ML estimates for materials that may not exist.

[ML-DFT-r2SCAN] Sr2Gd4Bi2Te11 in Pnnm: shear modulus = 20 GPa